Predictions of a model fitted to DFT for real and hypothetical materials (not calculations):

Crystal & Symmetry & Functional & Largest shear d [pC/N] \\
\hline
Sr4Sn4O11 & P1 & ML-DFT-r2SCAN & 8.5 \\
Na$_{3}$FeBi$_{4}$Se$_{6}$S$_{3}$ & No. 160 & ML-r2SCAN+rVV10 and r2SCAN & 23.5 \\